Learned estimates of DFT results for materials that may not exist (not simulated directly).

ML-hybrid DFT (HSE06) run on ZnGeAsP in Cc, interstitial H (remark: further charges may be stable) finished: transition level above valence band (+1/0) = 1.07 eV
ML-DD-RSH-CAM run on triclinic GaSiO3 in P1, #1, Si_i (remark: further charges may be stable) finished: transition level above valence band (+1/0) = 4.17 eV